# Approximate values from a learned model (not calculations)

amorphous W80N20 at 2.450 g/cm³ by ML-r2SCAN+rVV10 (remark: a learned potential made the glass) → average bond length 2.334 Å